Surrogate-model predictions

{"compound": "rock-salt LaBi(100) on a rock-salt ErAs(100) substrate", "method": "ML-estimated r2SCAN+rVV10", "work of separation [J/m²]": 0.9}
{"compound": "Fm-3m ScB12(111) on Cmce Ga(001)", "method": "ML-estimated r2SCAN+rVV10", "work of separation [J/m²]": 2.4}
{"compound": "orthorhombic PtSi(101) on a trigonal CaZn2As2(0001) substrate", "method": "ML-estimated r2SCAN+rVV10", "remark": "this method failed a lab check: work of separation", "work of separation [J/m²]": 1.4}
{"compound": "D03 Fe3Al(110) on an orthorhombic LaInO3(001) substrate", "method": "ML-estimated r2SCAN+rVV10", "remark": "this method failed a lab check: work of separation", "work of separation [J/m²]": 2.7}
{"compound": "orthorhombic YGe(111) on a hexagonal PtSn(10-10) substrate", "method": "ML-estimated r2SCAN+rVV10", "work of separation [J/m²]": 1.6}
{"compound": "interface between Hf(0001) and C40-structured NbSi2(0001)", "method": "ML-estimated r2SCAN+rVV10", "remark": "this method has passed no lab check, and failed one on pairs that react", "work of separation [J/m²]": 4.3}
{"compound": "L12 ScRh3(110) on a fcc Al(111) substrate", "method": "ML-estimated r2SCAN+rVV10", "work of separation [J/m²]": 4.9}
{"compound": "cubic TaN(100) on a L12 NbRh3(100) substrate", "method": "ML-estimated r2SCAN+rVV10", "work of separation [J/m²]": 3.9}
{"compound": "Fm-3m Ir(111) on C2/m CuAl(001)", "method": "ML-estimated r2SCAN+rVV10", "work of separation [J/m²]": 4.4}
{"compound": "interface between AgMg(110) and orthorhombic perovskite-structured CaTiO3(100)", "method": "ML-estimated r2SCAN+rVV10", "remark": "this method failed a lab check: a work of adhesion's change between two substrates", "work of separation [J/m²]": 1.1}
{"compound": "orthorhombic PtGe2(010) on a tetragonal AgIn5Se8(001) substrate", "method": "ML-estimated r2SCAN+rVV10", "remark": "this method failed a lab check: work of separation", "work of separation [J/m²]": 0.6}
{"compound": "cubic ScAl3(100) on a hexagonal C(0001) substrate", "method": "ML-estimated r2SCAN+rVV10", "work of separation [J/m²]": 0.4}